Neural-network predictions for materials that may not exist (not calculations).

NaCaHf5N3 (#186)
functional: ML-LDA
bulk modulus K: 106 GPa

Y3Ag3Zn8 (#71)
functional: ML-r²SCAN+rVV10
bulk modulus K: 89 GPa

Ta2BSe2 (#166)
functional: ML-r²SCAN+rVV10
bulk modulus K: 72 GPa

NiPd3AlGe3 (#6)
functional: ML-r2SCAN
bulk modulus K: 141 GPa

Li3Cu7O3 (R-3m)
functional: ML-r2SCAN
bulk modulus K: 95 GPa

RbNiI3 (#194)
functional: ML-r²SCAN+U+rVV10
bulk modulus K: 16.9 GPa

Ho6Ag2Ge2Cl9O9 (#12)
functional: ML-r2SCAN
bulk modulus K: 64 GPa

Ba2Au7Al (#115)
functional: ML-r2SCAN
bulk modulus K: 73 GPa

Ca7TiSi4OsIO21 (#2)
functional: ML-r2SCAN
bulk modulus K: 122 GPa

CuPb6O13 (#2)
functional: ML-r²SCAN+U
bulk modulus K: 120 GPa

Mn7Ni8Al5 (#139)
functional: ML-r2SCAN
bulk modulus K: 138 GPa

K10SbIr3Br4Cl18 (#141)
functional: ML-r²SCAN+rVV10
bulk modulus K: 20.6 GPa

Na2LiAc2B3N6 (#224)
functional: ML-r2SCAN
bulk modulus K: 89 GPa

MgGaTe5As2At5Pb2 (#1)
functional: ML-r²SCAN+rVV10
bulk modulus K: 18.3 GPa

Ba3Hf3Si2O13 (#189)
functional: ML-r2SCAN
bulk modulus K: 128 GPa

BeZnFeP8Ir (#6)
functional: ML-r²SCAN+rVV10
bulk modulus K: 141 GPa